README: all listed values are machine-learned estimates of what the stated method would give and should not be cited as calculations or measurements. Some random noise has been added.

As for an extra Au atom between lattice sites at the buried interface of Pt2Ge-covered Ge(111) (remark: an idealized interface), the segregation energy (final minus initial energy as the dopant leaves the semiconductor interior for the best interface site) with ML-predicted r2SCAN comes out at -1.61 eV.
For an interstitial Cl atom in the interfacial region of Pt5Ga3/Si(001) (remark: an idealized interface), the dopant segregation energy expected from ML-predicted r2SCAN is -3.55 eV.
Checked the ML-predicted r2SCAN dopant segregation energy for an interface between NiGe and Ge(001) containing one Sc atom in an interstitial position (remark: an idealized interface) and got -2.1 eV.
The short answer is that the ML-predicted HSE06 neutral complex binding energy for Br at a site normally held by Ge as a nearest neighbour of substitutional Li on the Ge site in SiGe (F-43m) is 3.3 eV.
The neutral-state binding energy for an extra Mn atom between lattice sites in the first coordination shell of the Be_Zr substitutional defect in Hf0.5Zr0.5O2 in hafnia's polar orthorhombic form, with Hf and Zr in alternate (001) planes, according to ML-predicted HSE06, is about 6.1 eV.
